Compound & Symmetry & System & Method & Swap energy ΔE_swap for two nearby atoms [eV] \\
\hline
ZrPb3 & Pm-3m & Pb and Zr on each other's sites, charge: 0 & ML-r2SCAN & 1.44 \\